Estimates from a network trained on simulations for possibly hypothetical materials (not calculations).

ML-r²SCAN with HSE06's shift gives Te32As24Sb23Ge21 glass (remark: a learned potential made the glass; this method failed a lab check) an estimated Tauc band gap of 0.43 eV. ML-r²SCAN with HSE06's shift predicts that Al2O3-ZrO2-Lu2O3 glass (molar ratio 44.3:47.3:8.4) (remark: a learned potential made the glass; this method failed a lab check) has an estimated Tauc band gap of 5.50 eV. ML-r²SCAN with HSE06's shift gives GeO2-CaO-ZrO2 glass (molar ratio 66:25:9) (remark: a learned potential made the glass; this method failed a lab check) an estimated Tauc band gap of 4.71 eV. ML-r²SCAN with HSE06's shift gives amorphous Ti28P26Zr23La23 oxide (remark: a learned potential made the glass; this method failed a lab check) an estimated Tauc band gap of 4.50 eV. ML-r²SCAN with HSE06's shift gives La2O3-SrO glass (molar ratio 43.9:56.1) (remark: a learned potential made the glass; this method failed a lab check) an estimated Tauc band gap of 4.43 eV. ML-r²SCAN with HSE06's shift gives SiO2-K2O-P2O5-Na2O glass (molar ratio 67.5:19.9:7.3:5.3) (remark: a learned potential made the glass; this method failed a lab check) an estimated Tauc band gap of 6.15 eV. ML-r²SCAN with HSE06's shift gives Y0.55Si0.45O0.83N0.6 glass (remark: a learned potential made the glass; this method failed a lab check) an estimated Tauc band gap of 4.19 eV. ML-r²SCAN with HSE06's shift gives SiO2-CaO-B2O3 glass (molar ratio 48.9:37.5:13.6) (remark: a learned potential made the glass; this method failed a lab check) an estimated Tauc band gap of 6.71 eV. ML-r²SCAN with HSE06's shift gives amorphous Zr36Y31Mg17Hf16 oxynitride with 22% N (remark: a learned potential made the glass; this method failed a lab check) an estimated Tauc band gap of 3.73 eV. ML-r²SCAN with HSE06's shift predicts that W0.7Zr0.27Sc0.03O2.23N0.3 glass (remark: a learned potential made the glass; this method failed a lab check) has an estimated Tauc band gap of 3.68 eV. ML-r²SCAN with HSE06's shift gives amorphous Ti21Se79 (remark: a learned potential made the glass; this method failed a lab check) an estimated Tauc band gap of 1.46 eV. ML-r²SCAN with HSE06's shift predicts that SiO2-La2O3-B2O3 glass (molar ratio 72.6:18.5:8.9) (remark: a learned potential made the glass; this method failed a lab check) has an estimated Tauc band gap of 6.54 eV.